Surrogate-model predictions

## hafnon (hafnium orthosilicate), phosphorus substitutional on hafnium neighboring a chlorine substitutional on oxygen
ML-hybrid DFT (HSE06) results
remark: shallow levels aren't counted
transition level below conduction band (+2/0): 3.14 eV

## α-aluminum oxide [R-3c, rhombohedral], yttrium substitutional on aluminum neighboring a beryllium substitutional on aluminum
ML-hybrid DFT (HSE06) results
remark: shallow levels aren't counted
transition level below conduction band (+1/0): 7.1 eV